Machine-learning estimates, not calculations

| Crystal | Symmetry | System | Theory | Remark | Result |
|---|---|---|---|---|---|
| hexagonal GaN | - | As_Ga-Si_Ga | surrogate DFT-HSE06 | - | binding energy E_b (energy released on pairing) for neutral defects 0.24 eV |
| MgO (magnesium oxide) | Fm-3m | Y_Mg-Y_Mg | ML-estimated DFT-HSE06 | shallow levels aren't counted | (+/2+) thermodynamic transition level above the valence band edge 5.74 eV |
| wurtzite AlN | - | Nb_Al-V_N | ML-estimated DFT-HSE06 | - | binding energy E_b (energy released on pairing) for Fermi energy at the conduction band edge 3.06 eV |
| c-Si | - | Fe_Si-Te_Si | ML-predicted DFT-HSE06 | shallow levels aren't counted | (0/+) thermodynamic transition level above the valence band edge 0.94 eV |
| monoclinic HfO2 | - | Y_Hf-Mn_i | ML-predicted DFT-HSE06 | shallow levels aren't counted | (-/0) thermodynamic transition level above the valence band edge 3.68 eV |
| cubic BAs | - | Mo_B-Ni_i | surrogate DFT-HSE06 | - | binding energy E_b (energy released on pairing) for Mo_B^+ + Ni_i^0 -> (Mo_B–Ni_i)^+ 0.25 eV |
| zinc-blende SiGe | - | Cu_Si-Pt_Ge, ordered alloy structure | estimated DFT-HSE06 | - | binding energy E_b (energy released on pairing) for Cu_Si^- + Pt_Ge^0 -> (Cu_Si–Pt_Ge)^- 1.14 eV |
| B4 ZnO | - | N_O-P_O | estimated DFT-HSE06 | shallow levels aren't counted | (-/0) thermodynamic transition level below the conduction band edge 0.43 eV |
| 4H-SiC | P63mc | C on Si's site next to Sb on C's site | ML-predicted DFT-HSE06 | shallow levels aren't counted | (0/+) thermodynamic transition level above the valence band edge 2.98 eV |
| InGaZnO4 | P2/m | Sb on In's site next to a vacancy of In, an ordered alloy | surrogate DFT-HSE06 | - | binding energy E_b (energy released on pairing) for Sb_In^2+ + V_In^3- -> (Sb_In–V_In)^- 2.26 eV |
| ZrO2 | P42/nmc | Si migration by the vacancy mechanism, tetragonal, on Zr's site, paired with a vacancy of Zr, charge -4 | surrogate DFT-r2SCAN | - | migration barrier 3.26 eV |
| alpha-Al2O3 | R-3c | Cl on O's site next to Fe on Al's site | estimated DFT-HSE06 | shallow levels aren't counted | (0/+) thermodynamic transition level above the valence band edge 3.59 eV |
| HfZrO4 (hafnium zirconium oxide) | Pc | Li_i-N_i, ordered alloy structure | estimated DFT-HSE06 | - | binding energy E_b (energy released on pairing) for neutral defects 3.18 eV |
| monoclinic Ga2O3 | - | Na_Ga-H_i | ML-estimated DFT-HSE06 | shallow levels aren't counted | (0/+) thermodynamic transition level above the valence band edge 0.84 eV |
| c-In2O3 | - | S_O-V_In | ML-DFT-HSE06 | - | binding energy E_b (energy released on pairing) for S_O^2+ + V_In^0 -> (S_O–V_In)^2+ 4.68 eV |
| α-quartz GeO2 | P3121 | W on Ge's site next to a vacancy of O | surrogate DFT-HSE06 | - | binding energy E_b (energy released on pairing) for neutral defects 0.59 eV |